{"compound": "CuAu8As", "space_group": "P-31m", "system": "(11-22) surface", "method": "ML-DFT (r2SCAN)", "DFT-r2SCAN adsorption energy of atomic sulfur [eV]": -0.60}
{"compound": "Ca2Zn2CdAsAu5", "space_group": "P4/mmm", "system": "(101) surface", "method": "ML-RPBE", "energy of adsorption of OH (GGA-RPBE) [eV]": -0.60}
{"compound": "Nb2MoRu", "space_group": "P4/mmm", "system": "(113) facet", "method": "an ML model of the study of adsorption in HSE06 (starting from r2SCAN's structures)", "E_ads of CO (HSE06) [eV]": -2.42}
{"compound": "Mo3Ga2B4", "space_group": "Immm", "system": "(111) facet", "method": "ML-RPBE", "DFT-RPBE adsorption energy E_ads of O [eV]": -0.70}
{"compound": "PbBi3Te6", "space_group": "R-3m", "system": "(10-11) facet", "method": "ML-RPBE", "DFT-RPBE adsorption energy E_ads of H [eV]": 0.16}
{"compound": "divanadium pentoxide", "space_group": "C2/m", "system": "(20-3) facet", "method": "an ML model of the study of adsorption in HSE06 (starting from r2SCAN's structures)", "adsorption energy E_ads of H at the HSE06 level [eV]": -0.89}
{"compound": "LaYSc10Te6Se6", "space_group": "F-43m", "system": "(310) facet", "method": "an ML model of the study of adsorption in HSE06+D4 (starting from r2SCAN's structures)", "ΔE_H* (HSE06+D4) [eV]": -0.95}
{"compound": "Ta3Sn", "space_group": "P42/n", "system": "(110) facet", "method": "an ML model of the study of adsorption in HSE06 (starting from r2SCAN's structures)", "E_ads of CO (HSE06) [eV]": -2.25}
{"compound": "Lu3Cu3Sb4", "space_group": "I-43d", "system": "(411) facet", "method": "an ML model of the study of adsorption in HSE06+D4 (starting from r2SCAN+rVV10's structures)", "ΔE_H* (HSE06+D4) [eV]": -0.59}
{"compound": "Sm3Rh", "space_group": "Pnma", "system": "(100) facet", "method": "an ML model of the study of adsorption in HSE06+D4 (starting from r2SCAN's structures)", "ΔE_N* (HSE06+D4) [eV]": -2.50}
{"compound": "YCu2Si2", "space_group": "I4/mmm", "system": "(301) facet", "method": "an ML model of the study of adsorption in HSE06 (starting from r2SCAN's structures)", "E_ads of H2O (HSE06) [eV]": -0.79}
{"compound": "In5Zn3Pt2", "space_group": "Cmmm", "system": "(511) facet", "method": "ML-DFT (r2SCAN)", "ΔE_ads(CH3) at the r²SCAN level [eV]": 0.77}
{"compound": "Sc2GaSb3", "space_group": "C222", "system": "(100) surface", "method": "an ML model of the study of adsorption in HSE06 (starting from r2SCAN's structures)", "E_ads of OH (HSE06) [eV]": -1.17}
{"compound": "CsPaAs2", "space_group": "R-3m", "system": "(10-14) surface", "method": "ML-RPBE", "DFT-RPBE adsorption energy E_ads of N [eV]": 0.19}
{"compound": "diiron silicide", "space_group": "P4/mmm", "system": "(001) facet", "method": "an ML model of the study of adsorption in HSE06+D4 (starting from r2SCAN's structures)", "CO adsorption energy (HSE06+D4) [eV]": -1.74}
{"compound": "Ti4BN2", "space_group": "Cmcm", "system": "(130) facet", "method": "ML-DFT (r2SCAN)", "ΔE_ads(OH) at the r²SCAN level [eV]": -2.61}
{"compound": "AlTi4N4", "space_group": "I4/m", "system": "(101) facet", "method": "ML-DFT (r2SCAN)", "DFT-r2SCAN adsorption energy of atomic nitrogen [eV]": -2.37}
{"compound": "LaBiGeO6", "space_group": "P312", "system": "(0001) facet", "method": "an ML model of the study of adsorption in HSE06 (starting from r2SCAN's structures)", "E_ads of OH (HSE06) [eV]": 1.77}
{"compound": "NaCuIn4", "space_group": "Cmcm", "system": "(131) surface", "method": "ML-DFT (r2SCAN)", "ΔE_ads(CO) at the r²SCAN level [eV]": -0.69}
{"compound": "NaV3As4", "space_group": "P-3m1", "system": "(0001) facet", "method": "an ML model of the study of adsorption in HSE06+D4 (starting from r2SCAN's structures)", "ΔE_O* (HSE06+D4) [eV]": 0.49}
{"compound": "moly disilicide", "space_group": "I4/mmm", "system": "(001) facet", "method": "an ML model of the study of adsorption in HSE06+D4 (starting from r2SCAN's structures)", "OH adsorption energy (HSE06+D4) [eV]": -0.70}
{"compound": "Ir5Sn", "space_group": "Cmmm", "system": "(131) surface", "method": "an ML model of the study of adsorption in HSE06+D4 (starting from r2SCAN's structures)", "CO adsorption energy (HSE06+D4) [eV]": -2.47}
{"compound": "AgIn35Al35O", "space_group": "Pm", "system": "(11-1) facet", "method": "ML-RPBE", "energy of adsorption of OH (GGA-RPBE) [eV]": -0.83}
{"compound": "YRu2P2", "space_group": "I4/mmm", "system": "(001) surface", "method": "ML-DFT (r2SCAN)", "DFT-r2SCAN adsorption energy of atomic hydrogen [eV]": -0.31}
{"compound": "Ba12Zr14Ir9C27", "space_group": "Pmc21", "system": "(110) facet", "method": "ML-RPBE", "DFT-RPBE adsorption energy E_ads of O [eV]": -1.69}
{"compound": "Sr2Zn5Si", "space_group": "Cmcm", "system": "(130) facet", "method": "ML-DFT (r2SCAN)", "ΔE_ads(NH3) at the r²SCAN level [eV]": -0.80}
{"compound": "GeSiTe3", "space_group": "P-31m", "system": "(0001) facet", "method": "ML-RPBE", "DFT-RPBE adsorption energy E_ads of H [eV]": 0.72}
{"compound": "CoIn2Ta", "space_group": "Cmmm", "system": "(010) facet", "method": "ML-RPBE", "energy of adsorption of OH (GGA-RPBE) [eV]": 0.12}
{"compound": "NaP3", "space_group": "C2221", "system": "(111) facet", "method": "ML-RPBE", "energy of adsorption of OOH (GGA-RPBE) [eV]": 3.39}
{"compound": "Tm2Co12P7", "space_group": "P-6", "system": "(10-10) facet", "method": "ML-RPBE", "DFT-RPBE adsorption energy E_ads of H [eV]": -0.82}
{"compound": "calcium metatantalate", "space_group": "P42/mnm", "system": "(101) facet", "method": "an ML model of the study of adsorption in HSE06 (starting from r2SCAN's structures)", "adsorption energy E_ads of H at the HSE06 level [eV]": 0.73}
{"compound": "CeZnNi4", "space_group": "F-43m", "system": "(100) facet", "method": "ML-DFT (r2SCAN)", "DFT-r2SCAN adsorption energy of atomic hydrogen [eV]": -0.82}